Crystal	Space group	System	Theory	Remark	Result
NiFe$_3$Cr$_2$(AsO$_4$)$_6$	No. 1	-	ML-HSE06	-	predicted band gap E$_g$ 1.51 eV
MgGaSn	No. 2	-	ML-r2SCAN	-	shear modulus μ 14.6 GPa
GaAs/AlP0.75Sb0.25 on GaP0.6875Sb0.3125(001)	-	-	ML-HSE06 + SOC	this method failed a lab check	electron barrier from the first layer into the second layer -0.15 eV
Cs$_4$CuNi$_2$	No. 166	-	ML-r2SCAN, quasi-harmonic to first order	-	r2SCAN-calculated average linear thermal expansivity at room temperature 27.4 ×10⁻⁶ K⁻¹
Tl(0001) on ZrSiO4(101) (zircon structure)	-	-	ML-r2SCAN+rVV10	this method failed a lab check	work of separation W$_{sep}$ 0.70 J/m^2
6H-SiC(000$\bar{1}$) covered by PtSn	-	-	ML-r2SCAN with HSE06 band edges	this method failed a lab check	E$_c$ − E$_F$ at the interface 0.99 eV
LiBaLaF$_6$	No. 174	-	ML-HSE06	-	predicted band gap E$_g$ 9.47 eV
Ba8Au3Ge43	R32	-	ML-r2SCAN	-	predicted band gap E$_g$ 0.00 eV
LaCo$_4$Sn$_6$	No. 121	interchange of one Co atom and one Sn atom, charge: 0	ML-r2SCAN	-	formation energy of a close antisite pair 2.38 eV
Nb$_6$SnTe	No. 200	-	ML-r2SCAN	-	shear modulus μ 83 GPa
Al$_x$Ga$_{1-x}$Sb (x = 0.6875)/InAs$_{1-x}$Sb$_x$ (x = 0.125), pseudomorphic on InAs(001)	-	-	ML-HSE06 + SOC	this method failed a lab check	electron barrier from the first layer into the second layer -1.36 eV
LaRhGaGe2	I-4m2	-	ML-HSE06	-	predicted band gap E$_g$ 0.00 eV
ZrS$_2$	No. 166	N replacing S (NS), in the growth that favours it most	ML-r2SCAN+rVV10 with HSE06 band edges	further charges may be stable	E$_{form}$ (E$_F$ at midgap) 1.34 eV
V$_2$FeSi$_3$	No. 69	-	ML-r2SCAN, quasi-harmonic to first order	-	r2SCAN-calculated average linear thermal expansivity at room temperature 8.7 ×10⁻⁶ K⁻¹
Pt(111)–TaN-terminated ε-TaN-type TaN(11$\bar{2}$1) interface	-	-	ML-r2SCAN+rVV10	this method failed a lab check	work of separation W$_{sep}$ 3.92 J/m^2
Hf$_2$Rh$_3$Ge	No. 166	-	ML-r2SCAN	-	predicted band gap E$_g$ 0.00 eV
YMoAl$_{11}$	No. 12	-	ML-r2SCAN	-	plasma frequency ω$_p$ 4.00 eV
amorphous Zr92Si6Sc2 oxynitride with 50% N	-	-	ML-r2SCAN+rVV10	a learned potential made the glass	density ρ 5.45 g/cm^3
HfZrSnO6	P-31c	-	ML-r2SCAN+rVV10	-	shear modulus μ 100 GPa
a-Nb$_{19}$Si$_{11.2}$O$_{69.8}$	-	-	ML-r2SCAN	a learned potential made the glass	zero-frequency dielectric constant 12.3
Pt(111)–TiSi(110) interface	-	-	ML-r2SCAN+rVV10	this method failed a lab check	work of separation W$_{sep}$ 4.41 J/m^2
interface between MnPt and amorphous Al$_2$O$_3$, with 2 O/nm² at the interface	-	-	ML-r2SCAN	a learned potential made the glass; this method failed a lab check	effective work function 5.13 eV
Sr$_2$P$_2$Se$_6$	No. 148	I replacing Se (ISe)	ML-r2SCAN+rVV10 with HSE06 band edges	further charges may be stable	(-1/0) thermodynamic transition level above the valence band edge 1.71 eV
CoAl(110)–ZnO(10$\bar{1}$0) interface	-	-	ML-r2SCAN+rVV10 with HSE06 band edges	-	E$_c$ − E$_F$ at the interface -0.05 eV
Ni$_2$RhPt(101) slab	No. 123	-	ML-RPBE	-	surface energy γ 1.79 J/m^2
ordered BeTe$_{0.8}$Se$_{0.2}$	No. 82	-	ML-HSE06	-	predicted band gap E$_g$ 2.82 eV
SrSc$_2$Zn$_3$	No. 62	-	ML-r2SCAN	-	B$_0$ 50.1 GPa
BaIn$_8$Al$_4$	No. 139	-	ML-r2SCAN	-	shear modulus μ 10.4 GPa
IrO$_2$(110)/1L-phosphorene	-	-	ML-r2SCAN+rVV10 with HSE06 band edges	this method failed a lab check	E$_c$ − E$_F$ at the interface 0.30 eV
a-As$_2$Te$_5$Se$_3$	-	-	ML-r2SCAN+rVV10	a learned potential made the glass	density ρ 5.17 g/cm^3
Ca$_2$OTe	No. 122	-	ML-HSE06 with spin-orbit coupling where it matters, averaged at 300 K, over all directions	-	HSE06 mean hole effective mass m$_h$* 0.86 m0
amorphous Ge16Si17S45Te22	-	-	an ML model of a learned potential	-	density ρ 3.02 g/cm^3